# Estimates from a network trained on simulations for materials that may not exist

C2/c LiTa3O8 (010) deposited on Pbam lead zirconate (001) was studied in ML-r2SCAN+rVV10 with HSE06 band edges, where its valence offset (film less substrate) equals -1.43 eV.
Within ML-r2SCAN+rVV10 with HSE06 band edges, R-3m barium hexafluorosilicate (11-20) deposited on Fm-3m sodium selenide (110), fit 3 is found to have a valence offset (film less substrate) of -5.13 eV.
SrIrSn [I41md] was studied in ML-r2SCAN+rVV10, where its plasma frequency equals 3.14 eV.
Al2S2Se [Imm2] was studied in ML-r2SCAN+rVV10 (remark: without LO-TO splitting), where its top optical phonon equals 494 cm⁻¹.
the Sr0.5Pb0.5Zr0.75Hf0.25O3/Ca0.5Pb0.5Hf0.25Ge0.75O3 heterojunction grown on NaNbO3(001) was studied in an ML model of a dielectric-dependent hybrid + SOC (remark: this method failed a lab check), where its hole barrier from the first layer into the second equals 0.02 eV.
Within ML-r2SCAN, amorphous SiO2/HfO2 with an oxide layer of 50% Ge and 50% Sc, at 10.9×10¹⁴ cations/cm² (remark: a learned potential made the glass; this method failed a lab check; the HfO2 is largely crystalline) is found to have a threshold shift of -0.090 V.
Within ML-r2SCAN, a-HfO2 covered by AlMg (remark: a learned potential made the glass) is found to have a unrelaxed work of separation of 1.97 J/m².
InAs/In0.0625Al0.9375As on In0.3125Al0.6875P(001) was studied in ML-HSE06 + SOC (remark: this method failed a lab check), where its electron barrier from the first layer into the second equals 0.69 eV.
Within ML-r2SCAN+rVV10, copper (111) bonded to nickel germanide (011) (remark: this method failed a lab check) is found to have a work of separation of 2.51 J/m².
Within ML-r2SCAN with hybrid band edges, a-Sm0.9Al0.1O1.5 on silicon (remark: a learned potential made the glass; this method failed a lab check; 4f levels left out) is found to have an electron barrier of 1.67 eV.
In0.625Ga0.375As/Hg0.5625Mg0.4375S on InP(110) was studied in ML-HSE06 + SOC (remark: this method failed a lab check), where its electron barrier from the first layer into the second equals -0.06 eV.
Within ML-r2SCAN, In2O3–Ga2O3–ZnO–MgO glass (40.9 mol% In2O3, 33 mol% Ga2O3, 15.7 mol% ZnO, 10.4 mol% MgO) (remark: a learned potential made the glass) is found to have a static dielectric constant of 13.9.
AlSi3C3N [P3m1] was studied in ML-HSE06, where its energy of formation equals -0.55 eV per atom.
Co_Sc in scandium niobate [P2/c] was studied in an ML model of the study of a defect (r2SCAN, against HSE06's band edges) (remark: further charges may be stable), where its defect's formation energy in mid-gap, under the growth that favours it equals 0.52 eV.
Si0.34Al0.24Zr0.23B0.19O0.82N0.64 glass was studied in ML-r2SCAN+rVV10 (remark: a learned potential made the glass), where its formation energy equals -2.22 eV/atom.
Within ML-r2SCAN, Rb5BiMgHf5O16 [C2221] is found to have a bulk modulus of 122 GPa.